A fitted model's guesses for materials that may not exist (not calculations):

With ML-r²SCAN, we obtain for the PtSn2/GaN (0001) metal-semiconductor junction an interfacial energy γ of 1.51 J m⁻².
With ML-r²SCAN, we obtain for the TiOs/InGaP2 (110) metal-semiconductor junction an interfacial energy γ of 0.89 J m⁻².
Calculations on the Nb3Au/β-Ga2O3 (100) metal-semiconductor junction with ML-r²SCAN yield an interfacial energy γ of -0.43 J m⁻².
With ML-r²SCAN, we obtain for the Ti5Si3/ZnSe (110) metal-semiconductor junction an interfacial energy γ of 0.55 J m⁻².
Calculations on the Ni5Ga3/Ga2AsSb (001) metal-semiconductor junction with ML-r²SCAN yield an interfacial energy γ of 0.91 J m⁻².
With ML-r²SCAN, we obtain for Cu3Se2 on β-Ga2O3(100) an interfacial energy γ of 1.15 J m⁻².
With ML-r²SCAN, we obtain for the Zr2Ni/InP (110) metal-semiconductor junction an interfacial energy γ of -1.13 J m⁻².
With ML-r²SCAN, we obtain for Hf2Ga3 on c-BN(110) an interfacial energy γ of 3.12 J m⁻².
Calculations on the HfNi2Si2/InAlAs2 (110) metal-semiconductor junction with ML-r²SCAN yield an interfacial energy γ of 1.19 J m⁻².
Calculations on the SrSi/Ge (001) metal-semiconductor junction with ML-r²SCAN yield an interfacial energy γ of -0.14 J m⁻².
Calculations on the Yb3Si5/AlGaSb2 (110) metal-semiconductor junction with ML-r²SCAN yield an interfacial energy γ of 0.32 J m⁻².
Calculations on the Rh2Ge/InAlP2 (001) metal-semiconductor junction with ML-r²SCAN yield an interfacial energy γ of 0.46 J m⁻².